Surrogate-model predictions for real and hypothetical materials:

LaPt3 (Pmmn) by ML-DFT (r2SCAN) → interband imaginary permittivity ε″ at 1 eV 31
tetragonal MnInSn2 (No. 123) by ML-DFT (r2SCAN) → interband imaginary permittivity ε″ at 1 eV 64
trigonal WSb2F (No. 147) by ML-r2SCAN+rVV10 → interband imaginary permittivity ε″ at 1 eV 12
rhombohedral YPd2Fe (No. 166) by ML-DFT (r2SCAN) → interband imaginary permittivity ε″ at 1 eV 40